A fitted model's guesses (not simulated directly):

| Formula | Symmetry | Case | Functional | Remark | Result |
|---|---|---|---|---|---|
| C8H8Ag2N4O5Se | P-1, #2 | - | ML-r2SCAN+rVV10 | - | electron band mass 5 m_0 |
| Ni2GeO4 (nickel orthogermanate) | R-3, #148 | temperature: 300 K | ML-r²SCAN | - | κ_lat without phonon-isotope scattering 19 W/m-K |
| AsLa2SSiTe5 | R-3, #148 | temperature: 300 K | ML-r2SCAN+rVV10 | - | κ_lat without phonon-isotope scattering 0.9 W/m-K |
| Zn2PN3(100) (Cmc21) deposited on Cs2PtC2(10-10) (P-3m1) | - | - | ML-r2SCAN+rVV10 with HSE06 band edges | - | VBM of Zn2PN3 relative to Cs2PtC2 -2.3 eV |
| Ba2OTe(001) (P4/nmm) deposited on InP(111)B (F-43m), coincidence cell 2 | - | - | ML-r2SCAN+rVV10 with HSE06 band edges | - | VBM of Ba2OTe relative to InP -0.5 eV |
| Ga2PAs | Pmn21 | (120) surface | ML-r²SCAN | - | ionisation energy 5.3 eV |
| Pb2GeTiO6 | P4/mmm | - | ML-r²SCAN | - | direction-averaged coefficient of linear thermal expansion (CLTE) at room temperature 11 10⁻⁶/K |
| Ag2HgSSiTe3 | Cm, #8 | lanthanum substituting for mercury (LaHg) | ML-DD-RSH-CAM | further charges may be stable | (+1/0) level relative to the valence band maximum 1.1 eV |
| Cu13Pd2 (113) | P-1, #2 | - | an ML model of the study of adsorption in HSE06+D4 (starting from r2SCAN+rVV10's structures) | - | S* adsorption energy ΔE_ads (hybrid DFT, HSE06+D4) -1.6 eV |
| Ga4N5Y | P21, #4 | - | ML-r²SCAN | - | predicted energy band gap 2.0 eV |
| Ga5Ge3Mo2NbZr | P1, #1 | - | ML-r²SCAN | - | r2SCAN plasma frequency 2.3 eV |
| BaAgScSe3 | Cmcm | - | ML-r²SCAN | - | modulus of rigidity 26 GPa |
| Zn2CuSn | Pm-3m | - | ML-r²SCAN | without LO-TO splitting | ω_max(Γ) 179 cm⁻¹ |
| Na3TaSbSe7 | C2/m | (100) surface | ML-r²SCAN | - | electron work function 5.2 eV |
| CaNi5Si2 | Immm | - | ML-r²SCAN | without LO-TO splitting | ω_max(Γ) 415 cm⁻¹ |
| PdTe/Si(110) metal-semiconductor junction, with segregated Se | - | - | ML-r²SCAN | - | specific interface energy γi 0.3 J/m2 |
| Ag2F8Zn3 | C2/m, #12 | oxygen substituting for zinc (OZn) | ML-HSE | further charges may be stable | (0/-1) level relative to the valence band maximum 1.8 eV |
| amorphous Se-Ga-Ag (35 at.% Ga and 9 at.% Ag, balance Se) | - | - | ML-r2SCAN+rVV10 | a learned potential made the glass | elastic modulus (E) 39 GPa |
| MgCN2 | R-3m | (11-20) surface, from the bulk band edges | ML-HSE | - | ionisation energy 6.1 eV |
| AuCu3S2Se6Si2Y2 | P-1, #2 | copper vacancy (VCu) | ML-HSE | further charges may be stable | (0/-1) level relative to the valence band maximum 0.1 eV |
| ZrPt3/CdTe(001) metal-semiconductor junction | - | - | ML-r²SCAN | - | specific interface energy γi 1.1 J/m2 |
| K2Ag2TiS4 | P42/mcm | - | ML-r2SCAN and r2SCAN+rVV10 | - | static dielectric constant ε0 8 |
| BaS(100) (Fm-3m) covered by WN(0001) (P-6m2) | - | - | ML-r2SCAN+rVV10 with HSE06 band edges | this method failed a lab check | n-type barrier height 0.3 eV |
| ZrSiO4(110) (I41/amd) covered by Ti2Se(010) (Pnnm) | - | - | ML-r2SCAN+rVV10 with HSE06 band edges | this method failed a lab check | n-type barrier height 1.3 eV |